Surrogate-model predictions

## film of NdOCl (001) on InGaP2 (001) [zincblende (100)]
estimated r²SCAN+rVV10 results
interfacial work of separation: 0.46 J/m^2

## Pm-3m NbRh3(100) on C2/m NbAs2(20-1)
estimated r²SCAN+rVV10 results
interfacial work of separation: 3.54 J/m^2